formula  space group  case  theory  remark  result
Mg24BeSn9O10  Pm-3m  -  ML-DFT-r2SCAN  -  predicted bandgap energy 0.00 eV
β-Ga2O3–β-AlGa0.75In0.25O3 heterointerface, (001) orientation, at the in-plane lattice constant of β-Al0.5Ga1.5O3  -  -  an ML model of a dielectric-dependent hybrid+SOC  this method failed a lab check  valence band offset (β-Ga2O3 relative to β-AlIn0.25Ga0.75O3) 0.11 eV
Ba2ZnN2  I4/mmm  -  ML-DFT-HSE06  -  clamped-ion dielectric permittivity ε(∞) 5.70
CeScO3(100) surface  Pnma  -  ML-DFT-r2SCAN  -  E_surf 1.26 J m-2
Ge0.375Si0.625–Sn0.125Ge0.875 heterointerface, (001) orientation, at the in-plane lattice constant of Si  -  -  ML-HSE06+SOC  this method failed a lab check  valence band offset (Si0.625Ge0.375 relative to Ge0.875Sn0.125) -0.92 eV
CaLaAsS  R3m  at 300 K  ML-r2SCAN+rVV10  -  isotopically pure lattice thermal conductivity 6.1 W/m-K
46SnO2·40ZnO·14ZrO2 glass  -  -  ML-DFT-r2SCAN  a learned potential made the glass  ε(0) 15.8
interface between Pb(111) and LiNbO3(11−20)  -  -  ML-r2SCAN+rVV10  this method failed a lab check  work of separation 0.36 J m-2
film of CoSr on SiO2  -  -  ML-DFT-r2SCAN  a learned potential made the glass  unrelaxed work of separation 2.23 J m-2
HfZr2O(31-3) surface  C2/c  -  ML-DFT-r2SCAN  -  work function 3.58 eV
ZrB3  P-3m1  -  ML-DFT-r2SCAN  -  predicted bandgap energy 0.00 eV
RbY(SO4)2  P-3  -  ML-DFT-HSE06  -  predicted bandgap energy 7.59 eV